Neural-network predictions for real and hypothetical materials (not first-principles results)

With ML-DFT (r2SCAN), we obtain for monoclinic CuFeO6Ti2 (space group No. 12) (remark: without LO-TO splitting) an ω_max(Γ) of 737 cm-1. With ML-r2SCAN+U, we obtain for Co2S(FeS4) (space group I41/amd) (remark: without LO-TO splitting) an ω_max(Γ) of 449 cm-1. Calculations on orthorhombic AuO2Y (space group No. 65) with ML-DFT (r2SCAN) (remark: without LO-TO splitting) yield an ω_max(Γ) of 648 cm-1. Calculations on orthorhombic CsO5Y3 (space group No. 62) with ML-DFT (r2SCAN) (remark: without LO-TO splitting) yield an ω_max(Γ) of 651 cm-1.